Machine-learning estimates, not calculations

Task: estimate the ML-predicted HSE06 result for a Si_O substitution next to the Hf vacancy in monoclinic HfO2.
Answer: pair binding energy (Si_O(+6) + v_Hf(-2) → Si_O–v_Hf(+4)) 8 eV